# Values estimated by a neural network for possibly hypothetical materials (not simulated directly)

Q: What does ML-r²SCAN give for BaCa(O$_2$)$_2$ (C2/m, #12) (remark: without LO-TO splitting)?
A: The highest zone-center phonon is 938 cm-1.

Q: What does ML-r2SCAN+U+rVV10 give for FrMn$_4$Cl$_9$ (I4$_1$/a, #88) (remark: without LO-TO splitting)?
A: The highest zone-center phonon is 278 cm-1.

Q: What does ML-r2SCAN+rVV10 give for MgBe$_7$Te$_8$ (F$\bar{4}$3m, #216) (remark: without LO-TO splitting)?
A: The highest zone-center phonon is 520 cm-1.

Task: estimate the ML-r²SCAN result for MoWO$_6$ (Pnma, #62) (remark: without LO-TO splitting).
Answer: highest zone-center phonon 1071 cm-1

Q: What does ML-r2SCAN+rVV10 give for BaTbAgS$_3$ (C2/m, #12) (remark: without LO-TO splitting)?
A: The highest zone-center phonon is 293 cm-1.

Q: What does ML-r2SCAN+U+rVV10 give for InSnPtF6 (P1) (remark: without LO-TO splitting)?
A: The highest zone-center phonon is 531 cm-1.

Task: estimate the ML-r²SCAN result for K$_2$Na$_2$ScNb$_2$In$_3$O$_{13}$ (P$\bar{1}$, #2) (remark: without LO-TO splitting).
Answer: highest zone-center phonon 786 cm-1

Q: What does ML-r2SCAN+rVV10 give for Cs$_6$Fe$_2$Se$_9$S$_{13}$ (Cmc2$_1$, #36) (remark: without LO-TO splitting)?
A: The highest zone-center phonon is 455 cm-1.

Task: estimate the ML-r2SCAN+rVV10 result for AgZnGaS$_3$ (C222, #21) (remark: without LO-TO splitting).
Answer: highest zone-center phonon 372 cm-1

Task: estimate the ML-PBEsol+U result for CaGe$_2$O$_5$ (C2/c, #15) (remark: without LO-TO splitting).
Answer: highest zone-center phonon 853 cm-1

Q: What does ML-r²SCAN give for CuTa2O6 (Cmmm) (remark: without LO-TO splitting)?
A: The highest zone-center phonon is 877 cm-1.

Q: What does ML-r²SCAN give for RbCdB12As3P10 (P2) (remark: without LO-TO splitting)?
A: The highest zone-center phonon is 854 cm-1.

Task: estimate the ML-r²SCAN result for Sr$_2$ScNbO$_6$ (P2$_1$/c, #14) (remark: without LO-TO splitting).
Answer: highest zone-center phonon 821 cm-1

Task: estimate the ML-r2SCAN+U result for Ce$_6$Pr$_4$Si$_5$Se$_5$O$_{20}$ (Pc, #7) (remark: without LO-TO splitting).
Answer: highest zone-center phonon 1008 cm-1

Task: estimate the ML-r²SCAN result for NbAlPb (Pnma, #62) (remark: without LO-TO splitting).
Answer: highest zone-center phonon 332 cm-1

Task: estimate the ML-r²SCAN result for SrCaO$_2$ (P$\bar{4}$m2, #115) (remark: without LO-TO splitting).
Answer: highest zone-center phonon 424 cm-1

Task: estimate the ML-r2SCAN+U+rVV10 result for PdCr$_2$F$_{12}$ (P$\bar{1}$, #2) (remark: without LO-TO splitting).
Answer: highest zone-center phonon 729 cm-1

Task: estimate the ML-r²SCAN result for ScB$_2$ (P6/mmm, #191) (remark: without LO-TO splitting).
Answer: highest zone-center phonon 755 cm-1

Q: What does ML-r2SCAN+rVV10 give for RbCaBiCl$_6$ (P$\bar{3}$1c, #163) (remark: without LO-TO splitting)?
A: The highest zone-center phonon is 284 cm-1.

Task: estimate the ML-HSE result for La$_2$ZrO$_5$ (Pnma, #62) (remark: without LO-TO splitting).
Answer: highest zone-center phonon 709 cm-1

Q: What does ML-r2SCAN+U give for MgFeVMo3O14 (P1) (remark: without LO-TO splitting)?
A: The highest zone-center phonon is 1027 cm-1.

Q: What does ML-r2SCAN+U give for BaCr(SeO$_4$)$_2$ (R$\bar{3}$, #148) (remark: without LO-TO splitting)?
A: The highest zone-center phonon is 883 cm-1.

Q: What does ML-r2SCAN+rVV10 give for Sr$_8$Mg$_7$HgSb$_8$Te$_4$ (R$\bar{3}$m, #166) (remark: without LO-TO splitting)?
A: The highest zone-center phonon is 269 cm-1.

Task: estimate the ML-r²SCAN result for BaMoO$_4$ (I4$_1$/a, #88) (remark: without LO-TO splitting).
Answer: highest zone-center phonon 906 cm-1